Learned estimates of DFT results for possibly hypothetical materials:

At the ML-r2SCAN+rVV10 level, Dy2NiSb4 in P-4m2 shows a plasma frequency of 4.42 eV.
At the ML-DFT-r2SCAN level, Ta5Ni6Au in Immm shows a plasma frequency of 3.28 eV.
According to ML-DFT-r2SCAN, Mn₃NiAl₄ in Pmmm has a plasma frequency of 3.32 eV.
At the ML-DFT-r2SCAN level, PdTaSi in Pnma shows a plasma frequency of 2.92 eV.
At the ML-DFT-r2SCAN level, V6Mo5Sn in Immm shows a plasma frequency of 3.47 eV.
At the ML-DFT-r2SCAN level, LiPt₃Si₆ in Immm shows a plasma frequency of 4.06 eV.
According to ML-DFT-r2SCAN, Cu₂Ir₃Pt in Pnma has a plasma frequency of 3.86 eV.
According to ML-r2SCAN+rVV10, LiCa₈Yb₇Bi₁₆P₁₆ in R3m has a plasma frequency of 1.72 eV.
According to ML-DFT-r2SCAN, PuPd₅Ga₂ in I4/mmm has a plasma frequency of 3.01 eV.
At the ML-r2SCAN+rVV10 level, NbRuTe in R3̄m shows a plasma frequency of 2.46 eV.
At the ML-DFT-r2SCAN level, Nb₂O in Pnma shows a plasma frequency of 3.26 eV.
At the ML-DFT-r2SCAN level, Sc₂Co₃Pt in P6₃/mmc shows a plasma frequency of 2.84 eV.
At the ML-DFT-r2SCAN level, SrRu5Ga2 in Immm shows a plasma frequency of 3.93 eV.
At the ML-DFT-r2SCAN level, Hf₃Cu₄Ag₄ in C2/m shows a plasma frequency of 3.51 eV.
At the ML-DFT-r2SCAN level, Sr₃Rh₂PtZn₃ in P6₃mc shows a plasma frequency of 3.29 eV.
At the ML-DFT-r2SCAN level, La2Y2SiSbTe2 in P4/mmm shows a plasma frequency of 3.17 eV.
At the ML-DFT-r2SCAN level, ScZnGaAl₂ in Imm2 shows a plasma frequency of 4.61 eV.
According to ML-DFT-r2SCAN, Sc₅Au₂Sb₂ in Cmce has a plasma frequency of 1.83 eV.
According to ML-DFT-r2SCAN, RhIrPd₂ in R3m has a plasma frequency of 6.69 eV.
According to ML-r2SCAN+rVV10, La₄BiTe₇ in P4̄m2 has a plasma frequency of 4.33 eV.
At the ML-r2SCAN+rVV10 level, BaAg₂Sn₂ in I4/mmm shows a plasma frequency of 5.27 eV.
At the ML-DFT-r2SCAN level, Ba₉Zn₄InHg₂Rh₂ in P4/mmm shows a plasma frequency of 2.98 eV.
According to ML-r2SCAN+rVV10, PdAsS in Pca2₁ has a plasma frequency of 3.17 eV.
At the ML-DFT-r2SCAN level, SrPd2Pb2 in P4/nmm shows a plasma frequency of 4.45 eV.
According to ML-DFT-r2SCAN, LaPd₂GaSb in P4/nmm has a plasma frequency of 4.31 eV.
According to ML-DFT-r2SCAN, ScPt₆Zn₅ in Cmmm has a plasma frequency of 5.67 eV.
At the ML-DFT-r2SCAN level, Ba₃ScIn₄ in P4/mmm shows a plasma frequency of 3.56 eV.
According to ML-r2SCAN, from the Fermi surface, Sc₂₆Ta₃VCo₄Cu₂ in Aea2 has a mean plasma frequency of 1.21 eV.
According to ML-DFT-r2SCAN, Ba₂LaZn₆Ga₁₅ in R3m has a plasma frequency of 4.40 eV.
According to ML-DFT-r2SCAN, Nd5GeS4 in I4/m has a plasma frequency of 4.60 eV.
At the ML-DFT-r2SCAN level, Nb14RhIr in Cmmm shows a plasma frequency of 5.39 eV.
According to ML-DFT-r2SCAN, CuAgBOs₂Pd₂ in Pma2 has a plasma frequency of 4.25 eV.